Estimated by a model fitted to DFT

Formula, Symmetry, Case, Theory, Result
β-Ga2O3, C2/m, zirconium–strontium complex (Zr_Ga–Sr_Ga), ML-HSE06, "complex binding energy (neutral pair from neutral constituents, > 0 is attractive) 3.8 eV"
gallium arsenide (GaAs), -, lithium–silicon complex (Li_i–Si_Ga), ML-estimated HSE06, "complex binding energy (n-type limit, E_F = E_c, > 0 is attractive) -0.13 eV"
gallium nitride (GaN), -, strontium–sulfur complex (Sr_Ga–S_N), ML-predicted HSE06, "complex binding energy (neutral pair from neutral constituents, > 0 is attractive) 2.95 eV"
alpha-quartz SiO2, P3221, potassium–silver complex (K_i–Ag_Si), estimated HSE06, "complex binding energy ((Ag_Si-K_i)⁻² formed from Ag_Si⁻³ + K_i⁺¹, > 0 is attractive) 3.17 eV"
4H-SiC, -, phosphorus–bismuth complex (P_Si–Bi_Si), ML-predicted HSE06, "complex binding energy (neutral pair from neutral constituents, > 0 is attractive) 1.46 eV"
romarchite (SnO), -, nitrogen–bromine complex (N_O–Br_O), ML-predicted HSE06, "complex binding energy (E_F = E_v + E_g/2, > 0 is attractive) 0.36 eV"
CuAu-type In0.5Ga0.5As, -, "calcium–silver complex (Ca_In–Ag_In), an ordered alloy", ML-HSE06, "complex binding energy (neutral pair from neutral constituents, > 0 is attractive) 0.12 eV"
corundum (Al2O3), -, fluorine–beryllium complex (F_O–Be_Al), surrogate HSE06, "complex binding energy ((Be_Al-F_O)⁺² formed from Be_Al⁺¹ + F_O⁺¹, > 0 is attractive) 0.06 eV"
hexagonal La2O3, P-3m1, Al on La's site next to interstitial Cr, ML-HSE06, "complex binding energy ((Al_La-Cr_i)⁺¹ formed from Al_La⁰ + Cr_i⁺¹, > 0 is attractive) 0.76 eV"
zinc telluride (ZnTe), -, silicon–fluorine complex (Si_Zn–F_Te), ML-predicted HSE06, "complex binding energy (n-type limit, E_F = E_c, > 0 is attractive) 0.97 eV"
ZrSiO4, I41/amd, Na on Si's site next to Sn on Si's site, surrogate HSE06, "complex binding energy (neutral pair from neutral constituents, > 0 is attractive) 0.31 eV"
cubic C, Fd-3m, fluorine–tin complex (F_i–Sn_C), estimated HSE06, "complex binding energy ((Sn_C-F_i)⁻¹ formed from Sn_C⁰ + F_i⁻¹, > 0 is attractive) 0.04 eV"
wurtzite BeO, P63mc, P on Be's site next to a vacancy of O, surrogate HSE06, "complex binding energy ((P_Be-V_O)⁰ formed from P_Be⁰ + V_O⁰, > 0 is attractive) 2.78 eV"
hafnon (HfSiO4), -, rhenium–rhenium complex (Re_Hf–Re_Hf), estimated HSE06, "complex binding energy (n-type limit, E_F = E_c, > 0 is attractive) -1.89 eV"
zinc blende Si0.5Ge0.5, F-43m, "germanium–vacancy complex (Ge_i–V_Si), an ordered alloy", estimated HSE06, "complex binding energy ((V_Si-Ge_i)⁺¹ formed from V_Si⁻¹ + Ge_i⁺², > 0 is attractive) 2.74 eV"
rutile TiO2, P42/mnm, scandium–molybdenum complex (Sc_Ti–Mo_Ti), surrogate HSE06, "complex binding energy (E_F = E_v + E_g/2, > 0 is attractive) 0.16 eV"
h-BN, P63/mmc, Lu on B's site next to interstitial O, estimated HSE06, "complex binding energy ((Lu_B-O_i)⁺² formed from Lu_B⁺¹ + O_i⁺¹, > 0 is attractive) 2.04 eV"
orthorhombic hafnium oxide (HfO2), Pca21, chromium–oxygen complex (Cr_i–O_Hf), estimated HSE06, "complex binding energy ((O_Hf-Cr_i)⁺¹ formed from O_Hf⁰ + Cr_i⁺¹, > 0 is attractive) 2.48 eV"
aluminum nitride (AlN), -, potassium–carbon complex (K_i–C_N), surrogate HSE06, "complex binding energy (neutral pair from neutral constituents, > 0 is attractive) 4.83 eV"
cubic Y2O3, Ia-3, fluorine–tellurium complex (F_i–Te_O), estimated HSE06, "complex binding energy ((Te_O-F_i)⁻¹ formed from Te_O⁰ + F_i⁻¹, > 0 is attractive) 0.6 eV"
Ge, -, tungsten–carbon complex (W_Ge–C_Ge), estimated HSE06, "complex binding energy (n-type limit, E_F = E_c, > 0 is attractive) 0.46 eV"
2H-MoS2, P63/mmc, titanium–titanium complex (Ti_Mo–Ti_Mo), ML-HSE06, "complex binding energy (n-type limit, E_F = E_c, > 0 is attractive) -1.51 eV"
argutite (GeO2), -, chlorine–carbon complex (Cl_O–C_O), ML-HSE06, "complex binding energy (p-type limit, E_F = E_v, > 0 is attractive) -1.65 eV"
cuprite (Cu2O), -, magnesium–germanium complex (Mg_Cu–Ge_Cu), surrogate HSE06, "complex binding energy (neutral pair from neutral constituents, > 0 is attractive) 0.68 eV"
ceria (CeO2), Fm-3m, C on O's site next to Ca on Ce's site, ML-estimated HSE06, "complex binding energy (neutral pair from neutral constituents, > 0 is attractive) 4.12 eV"
monoclinic indium gallium zinc oxide (InGaZnO4), P2/m, "sulfur–sulfur complex (S_O–S_O), an ordered alloy", surrogate HSE06, "complex binding energy (p-type limit, E_F = E_v, > 0 is attractive) -2.19 eV"
rhombohedral AlLaO3, -, scandium–beryllium complex (Sc_Al–Be_Al), surrogate HSE06, "complex binding energy (neutral pair from neutral constituents, > 0 is attractive) 0.18 eV"
monoclinic ordered Hf0.5Zr0.5O2, Pc, "strontium–potassium complex (Sr_Zr–K_Hf), an ordered alloy", estimated HSE06, "complex binding energy ((K_Hf-Sr_Zr)⁻⁵ formed from K_Hf⁻³ + Sr_Zr⁻², > 0 is attractive) -0.61 eV"
zinc-blende InP, F-43m, Ga on P's site next to Se on P's site, ML-predicted HSE06, "complex binding energy (neutral pair from neutral constituents, > 0 is attractive) 0.92 eV"
bixbyite In2O3, -, oxygen–potassium complex (O_i–K_i), ML-estimated HSE06, "complex binding energy ((K_i-O_i)⁻¹ formed from K_i⁺¹ + O_i⁻², > 0 is attractive) 1.2 eV"
β-Si3N4, P63/m, Ca on Si's site next to interstitial N, ML-HSE06, "complex binding energy ((Ca_Si-N_i)⁺¹ formed from Ca_Si⁰ + N_i⁺¹, > 0 is attractive) 2.18 eV"
Si, -, sodium–selenium complex (Na_i–Se_Si), ML-predicted HSE06, "complex binding energy (neutral pair from neutral constituents, > 0 is attractive) 0.57 eV"